ML-r2SCAN+rVV10 with HSE06 band edges gives BaTiF$_{6}$ (11$\bar{2}$0) (R$\bar{3}$m) with a LaRu$_{2}$ (110) (Fd$\bar{3}$m) overlayer (remark: this method failed a lab check) an electron barrier of 0.44 eV. ML-r2SCAN+rVV10 with HSE06 band edges gives Sr$_{3}$P$_{4}$ (010) (Fdd2) with a Nb (100) (Im$\bar{3}$m) overlayer (remark: this method failed a lab check) an electron barrier of 0.44 eV. ML-r2SCAN+rVV10 with HSE06 band edges gives NdCuS$_{2}$ (001) (P2$_{1}$/c) with a Cu (100) (Fm$\bar{3}$m) overlayer (remark: this method failed a lab check; 4f levels left out) an electron barrier of 0.72 eV. ML-r2SCAN+rVV10 with HSE06 band edges gives GeAsSe (001) (Pnna) with a Ta$_{2}$C (0001) (P$\bar{3}$m1) overlayer (remark: this method failed a lab check) an electron barrier of 1.26 eV. ML-r2SCAN+rVV10 with HSE06 band edges predicts that WO$_{3}$ (001) (P4/nmm) with a ZrSi$_{2}$ (021) (Cmcm) overlayer (remark: this method failed a lab check) has an electron barrier of -0.86 eV. ML-r2SCAN+rVV10 with HSE06 band edges predicts that MoTe$_{2}$ (0001) (P6$_{3}$/mmc) with an YSi$_{2}$ (103) (I4$_{1}$/amd) overlayer (remark: this method failed a lab check) has an electron barrier of 0.31 eV. ML-r2SCAN+rVV10 with HSE06 band edges gives ZnSiN$_{2}$ (010) (Pna2$_{1}$) with a NbGa$_{3}$ (112) (I4/mmm) overlayer (remark: this method failed a lab check) an electron barrier of 2.19 eV. ML-r2SCAN+rVV10 with HSE06 band edges gives YCuO$_{2}$ (11$\bar{2}$0) (P6$_{3}$/mmc) with a Dy (10$\bar{1}$0) (P6$_{3}$/mmc) overlayer (remark: this method failed a lab check; 4f levels left out) an electron barrier of 1.19 eV. ML-r2SCAN+rVV10 with HSE06 band edges predicts that CaS (100) (Fm$\bar{3}$m) with a VH$_{2}$ (111) (Fm$\bar{3}$m) overlayer, lattice match 2 (remark: this method failed a lab check) has an electron barrier of 1.41 eV. ML-r2SCAN+rVV10 with HSE06 band edges gives Fm-3m DyH2(111) on P-6m2 GaSe(0001) (remark: this method failed a lab check; 4f levels left out) an electron barrier of 0.29 eV. ML-r2SCAN+rVV10 with HSE06 band edges gives Li$_{3}$N (11$\bar{2}$0) (P6/mmm) with a Ti$_{3}$AlN (100) (Pm$\bar{3}$m) overlayer (remark: this method failed a lab check) an electron barrier of 0.18 eV. ML-r2SCAN+rVV10 with HSE06 band edges gives InI (010) (Cmcm) with a Sb (0001) (R$\bar{3}$m) overlayer (remark: this method failed a lab check) an electron barrier of 0.93 eV.